These calculated values have been blurred a little, so none is exact

## wurtzite AlN (P63mc), nearest-neighbor pair of Hf on the Al site and substitutional Hf on the Al sublattice
approximate HSE06 results
transition level above valence band (+2/+1): 3.49 eV